| crystal | theory | remark | hole barrier from the first layer into the second [eV] |
|---|---|---|---|
| AlAs0.5625Sb0.4375/In0.5625Al0.4375As0.875Sb0.125 on AlSb(001) | ML-HSE06+SOC | this method failed a lab check | 0.01 |
| interface of In₀.₇₅Ga₀.₂₅As₀.₂₅P₀.₇₅ with GaAs on In₀.₁₂₅Ga₀.₈₇₅As(001) | ML-HSE06+SOC | this method failed a lab check | -0.24 |